Surrogate-model predictions

| crystal | symmetry | case | functional | migration barrier [eV] |
|---|---|---|---|---|
| silicon carbide | No. 186 | vacancy-assisted diffusion of substitutional Fe on C sites, 4H, q = +1 | estimated HSE06 | 4.59 |
| zinc(II) selenide | - | Zr hopping between interstitial positions, q = 0 | ML-predicted r2SCAN | 1.28 |
| germania | No. 152 | W hopping between interstitial positions, α-quartz, q = +1 | ML-estimated r2SCAN | 1.2 |
| boron nitride | No. 216 | La hopping between interstitial positions, zinc-blende, q = +3 | ML-estimated r2SCAN | 3.07 |
| carbon | No. 227 | W hopping between interstitial positions, diamond-cubic, q = +1 | ML-predicted HSE06 | 2.99 |
| Ag | Fm-3m | F migration by the interstitial mechanism, fcc | ML-r2SCAN | 0.32 |
| ZrO2 | P42/nmc | N migration by the vacancy mechanism, tetragonal, on O's site, paired with a vacancy of O, charge +1 | ML-r2SCAN | 1.76 |
| tantalum mononitride | No. 187 | vacancy-assisted diffusion of substitutional H on Ta sites, WC-type | estimated r2SCAN | 2.89 |
| gallium(III) phosphide | - | vacancy-assisted diffusion of substitutional O on P sites, q = +2 | ML-estimated HSE06 | 2.72 |
| Rh | Fm-3m | Cl migration by the vacancy mechanism, fcc, on Rh's site, paired with a vacancy of Rh | surrogate r2SCAN | 1.22 |
| gallium antimonide | - | vacancy-assisted diffusion of substitutional Si on Ga sites, q = +1 | ML-estimated r2SCAN | 1.85 |
| nickel disilicide | No. 225 | vacancy-assisted diffusion of substitutional Al on Si sites, fluorite-type | ML-r2SCAN | 1.77 |